Estimated by a model fitted to DFT

formula & system & method & binding energy (positive if they attract) (B_Al(0) + Sn_Al(-1) → B_Al–Sn_Al(-1)) [eV] \\
\hline
w-AlN & substitutional B on the Al sublattice next to Sn in place of one Al atom & ML-HSE06 & 0.72 \\